Estimates, from a fitted model

ML-estimated optical dielectric constant
NbTeNO3 is 5.8
Al0.64Ga0.026In0.104B0.23N is 4.37
Fd-3m Co2.9Ni0.1O4 is 6.7
PdDyCl5 is 3.50
chlorine monoxide is 2.87
GaBN2 is 4.70
europium triiodide is 5.5
tellurium disulfide is 8.9
Br9Cd2I4Yb3 is 3.77
MgAl2Se4 is 5.3
In0.24Ga0.76N is 5.4
Co12Mg2Ba2O22 is 5.5
germanium carbide is 7.3
Al0.64In0.13Ga0.23S0.05N0.95 is 4.58
Y3LaO6 is 3.71
Mn0.94Zn0.06WO4 is 4.69
Bi0.37Y0.63VO4 is 4.67
Na0.6Cs1.4C2O4 is 2.45
In2AlTe4 is 8.3
Cl2O5 is 2.91
BaTi4Cu5P2O19 is 4.17
R-3m Ba2Ni2Fe12O22 is 5.2